Neural-network predictions for real and hypothetical materials (not calculations)

We ran ML-DD-r²SCANH with spin-orbit coupling on monoclinic TiP₃N₆ (P2₁/c) and found that its estimated band-gap energy is 2.60 eV.

We ran ML-HSE06 on triclinic Ge₃₄H₃₀N₄Se₁₂ (P1̄) and found that its estimated band-gap energy is 1.14 eV.

When monoclinic CuVS₃ (C2/c) is calculated with ML-HSE06 with spin-orbit coupling, the estimated band-gap energy is 0.77 eV.

When triclinic Na₄WO₂N₂ (P1̄) is calculated with ML-GW (G0W0@r²SCAN), the estimated band-gap energy is 4.56 eV.

When orthorhombic SnGe₂O₅ (Cmmm) is calculated with ML-HSE06, the estimated band-gap energy is 0.94 eV.

When triclinic C₉H₂₁P (P1̄) is calculated with ML-HSE06, the estimated band-gap energy is 5.68 eV.

When orthorhombic RbCu₂TaTe₄ (Ama2) is calculated with ML-HSE06, the estimated band-gap energy is 1.79 eV.

When triclinic C₁₈H₂₀Cl₆N₂O₂Rh (P1̄) is calculated with ML-HSE06, the estimated band-gap energy is 2.36 eV.

When La3CrSe6 (C2/m) is calculated with ML-HSE06, the estimated band-gap energy is 1.26 eV.

We ran ML-HSE06 on InSb5 (Pmc21) and found that its estimated band-gap energy is 0.00 eV.

When tetragonal LaCo₂Ge₂ (I4/mmm) is calculated with ML-HSE06, the estimated band-gap energy is 0.00 eV.

When monoclinic Na₂SrCeCl₈ (P2/m) is calculated with ML-HSE06, the estimated band-gap energy is 2.63 eV.

When triclinic V₃FeHg₃SO₁₅ (P1̄) is calculated with ML-HSE06, the estimated band-gap energy is 3.29 eV.

When orthorhombic Zn₅Co₁₀Sn₄Ge₆ (Imm2) is calculated with ML-HSE06, the estimated band-gap energy is 0.00 eV.

When tetragonal NbBi₂O₆ (P4₂/mnm) is calculated with ML-HSE06, the estimated band-gap energy is 0.00 eV.

When orthorhombic InGa₃P₃As (Pmn2₁) is calculated with ML-HSE06, the estimated band-gap energy is 1.81 eV.

We ran ML-G0W0 with spin-orbit coupling on orthorhombic Cs₆CdAg₄SnTe₆Se₂ (Pnma) and found that its estimated band-gap energy is 2.08 eV.

We ran ML-HSE06 on tetragonal TlHg₂PSe₄ (I4̄2m) and found that its estimated band-gap energy is 1.14 eV.

We ran ML-HSE06 on trigonal CaAc₄Si₃O₁₃ (P3̄) and found that its estimated band-gap energy is 6.40 eV.

We ran ML-HSE06 on cubic Sr₈Ti₅Re₃O₂₄ (Pm3̄m) and found that its estimated band-gap energy is 0.80 eV.

When monoclinic C₆H₈CuN₁₀O₂ (P2₁/c) is calculated with ML-HSE06, the estimated band-gap energy is 3.79 eV.

When Mg2HgSe3 (P-3m1) is calculated with ML-DD-r²SCANH with spin-orbit coupling, the estimated band-gap energy is 1.19 eV.

When orthorhombic titanium monofluoride (Pnma) is calculated with ML-HSE06, the estimated band-gap energy is 0.03 eV.

When rhombohedral Ti₂Sn(AsO₄)₃ (R3̄c) is calculated with ML-HSE06, the estimated band-gap energy is 0.00 eV.